monoclinic SiZrO$_{4}$(11$\bar{1}$) in #14, from the bulk band edges
functional: ML-r2SCAN+U
ionisation energy: 8.2 eV

monoclinic K$_{3}$NaCa$_{3}$Ga$_{3}$N$_{9}$(102) in #14, from the bulk band edges
functional: ML-r2SCAN
ionisation energy: 2.5 eV

monoclinic SrY$_{2}$PdO$_{6}$(010) in #14, from the bulk band edges
functional: ML-r2SCAN
ionisation energy: 5.2 eV

beta-sodium diuranate(010), from the bulk band edges
functional: ML-r2SCAN
ionisation energy: 5.6 eV

tetragonal MnCr$_{2}$F$_{8}$(001) in #121, from the bulk band edges
functional: ML-HSE06
ionisation energy: 8.5 eV

orthorhombic Ca$_{2}$C(101) in #62, from the bulk band edges
functional: ML-r2SCAN
ionisation energy: 2.7 eV

cubic AlAs (aluminum arsenide) in #216, (100)-oriented surface, from the bulk band edges
functional: ML-HSE06
ionisation energy: 5.8 eV

monoclinic Sb$_{2}$SSe$_{2}$(10$\bar{1}$) in #12, from the bulk band edges
functional: ML-HSE06
ionisation energy: 5.4 eV

orthorhombic La$_{3}$GeN$_{4}$F(010) in #62, from the bulk band edges
functional: ML-r2SCAN
ionisation energy: 2.6 eV

Al2SiO5 in Cmcm, (100) surface, from the bulk band edges
functional: ML-HSE06
ionisation energy: 7.9 eV

tetragonal Si$_{2}$BAsO$_{8}$(001) in #81, from the bulk band edges
functional: ML-r2SCAN
ionisation energy: 9.4 eV

tetragonal K$_{3}$(O$_{2}$)I(100) in #123, from the bulk band edges
functional: ML-HSE06
ionisation energy: 3.3 eV

trigonal MnZn$_{7}$O$_{8}$(11$\bar{2}$0) in #156, from the bulk band edges
functional: ML-HSE06
ionisation energy: 6.2 eV

orthorhombic C$_{8}$H$_{12}$N$_{2}$NiO$_{4}$S(100) in #26, from the bulk band edges
functional: ML-r2SCAN
ionisation energy: 5.5 eV

Ce2SF4 in R-3m, (01-18) surface, from the bulk band edges
functional: ML-HSE06
ionisation energy: 5.7 eV

tetragonal CdSrSi$_{2}$As$_{4}$(100) in #82, from the bulk band edges
functional: ML-HSE06
ionisation energy: 4.9 eV